ML estimates for materials that may not exist (not simulated directly)

Calculations on Y3Ni4Ga2 (C2/m, no. 12) with ML-r²SCAN yield a plasma frequency of 3.6 eV.

Calculations on the v_Ag⁰ defect in Ag2MgSnTe4 (I-4, no. 82) (Ag-rich regime) with ML-r2SCAN+rVV10 yield a formation energy of 0.6 eV.

With ML-HSE06, we obtain for Cs2Rb2ZrTiAg4Te8 (P2_1/c, no. 14) an estimated band gap of 1.5 eV.

Calculations on K2ThI5Cl (I4mm, no. 107) with ML-r2SCAN+rVV10 yield an estimated band gap of 3.2 eV.

With ML-PBE0, we obtain for ZnCl2 (P213) a static dielectric constant of 5.7.

With ML-r²SCAN, we obtain for a-Ge0.71In0.18Hf0.08Sn0.03O1.91 (remark: a learned potential made the glass) a static dielectric constant of 9.

With ML-r²SCAN, we obtain for Y2ReO5 (P4/n, no. 85) an estimated band gap of 1.1 eV.

Calculations on CuWSO7 (Pna2_1, no. 33) with ML-r²SCAN (remark: without LO-TO splitting) yield a highest zone-center phonon of 1224 cm⁻¹.

With ML-r2SCAN+U and HSE06, we obtain for In4Cr2O9 (P-3c1) an electronic permittivity of 4.4.

With ML-r2SCAN+rVV10, we obtain for a P6_3/m Nb3Se4 (10-10)/F-43m ZnSe (100) stack, coincidence cell 2 (remark: this method failed a lab check) a work of separation of 0.9 J/m².

Calculations on scheelite-type SrMoO4 (001) with a W (110) overlayer with ML-r2SCAN+rVV10 with HSE06 band edges yield an electron barrier of 0.8 eV.

With ML-r²SCAN, we obtain for a-Zn0.89Mg0.08Sn0.03O1.03 (remark: a learned potential made the glass) a static dielectric constant of 12.